Surrogate-model predictions

ML-estimated r2SCAN+rVV10 run on cubic GaAs(100) on top of monoclinic Gd3BiO3(100) finished: interface separation energy = 1.06 J/m^2
ML-estimated r2SCAN+rVV10 run on tetragonal FeNi(100) on top of tetragonal IrO2(100) finished: interface separation energy = 3.96 J/m^2